Values estimated by a neural network (not first-principles results)

[ML-r²SCAN+U] K5UO5 in C2/m: formation energy = -2.23 eV per atom
[ML-r2SCAN meta-GGA] NH4AgAu3 in P-4m2: formation energy = -0.02 eV per atom